ML-RPBE predicts that the Ca$_{2}$NbNi$_{3}$As$_{4}$(110) surface [#115] has an E$_{ad}$ of H using RPBE of -0.3 eV. ML-RPBE gives the DyAlWO$_{6}$(010) surface [#33] a ΔE$_{ads}$(CH$_{3}$) at the RPBE level of 1.1 eV.